A machine-learned model estimated all of the following values to approximate the stated functional; they are not calculations or measurements. Some random noise has been added.

For the relaxed interfacial work of separation of the Ru(0001)/baddeleyite-type ZrO2(-111) boundary decorated with O impurities at 6.8e14 cm⁻² (remark: not checked against measurements), ML-estimated r2SCAN yields 0.8 J/m2.
Modelling N at a site normally held by Si at the buried interface of amorphous Hf0.7Ga0.3O1.85-covered SiGe3(001) (remark: an idealized interface; a learned potential made the glass) with ML-estimated r2SCAN, one finds that the bulk-to-interface segregation energy is -1.64 eV.
Method: ML-estimated r2SCAN; property: separation energy per unit area (after relaxation, impurity kept on the side that minimizes the energy); structure: the Cu(111)/TiSi-ended Mn5Si3-type Ti5Si3(0001) interface after the addition of 0.44 ML of B (remark: not checked against measurements); value: about 3.5 J/m².
For an interstitial Na atom at the interface of WGe2 on Ge(111) (remark: an idealized interface), we find the ML-estimated r2SCAN energy of segregation (dopant at the optimal interface site minus dopant in the semiconductor) to be -0.65 eV.
Result for TiN(001) in contact with Al2O3(0001) (corundum structure) across an interface containing H at 5.1 atoms per nm² (remark: this method failed a lab check: a work of adhesion's change between two substrates), ML-estimated r2SCAN+rVV10 level, separation energy per unit area (after relaxation, impurity kept on the side that minimizes the energy): 0.4 J/m2.
The binding energy (cost of moving the two defects far apart, all species neutral) that ML-estimated HSE06 assigns to Sc at an interstitial site in the first coordination shell of substitutional Co on the B site in cubic BN is 4.3 eV.
The ML-estimated HSE06 data give the pair binding energy (neutral charge states, negative if unbound) for the P_Ca substitutional defect with Te substituting for F as its nearest neighbour in CaF2 (Fm-3m) as 6.2 eV.
The ML-estimated HSE06 number for the association energy (energy released on pairing, with all species neutral) of a defect pair in silicon with a substitutional Mn atom next to a substitutional Br atom is 2.2 eV.
Within ML-estimated r2SCAN, the best-site segregation energy for Mn5Ge3 (Mn5Si3 type) on SiGe(110) with B at an interstitial site at the interface (remark: an idealized interface) comes to -3.7 eV.
System: Si on the Ge sublattice at the interface of Ge(111) with an overlayer of Cr3Ge (remark: an idealized interface); functional: ML-estimated r2SCAN; segregation energy (best interface site versus semiconductor bulk, negative values favour pile-up): -0.7 eV.
